Values estimated by a neural network for materials that may not exist (not calculations):

With ML-r2SCAN+rVV10, we obtain for MgN$_{7}$ (Imma, No. 74) a cohesive energy of 4.27 eV/atom. With ML-DFT (r2SCAN), we obtain for CoNi$_{3}$GeRu (R$\bar{3}$, No. 148) an elastic constant (C44) of 73.9 GPa.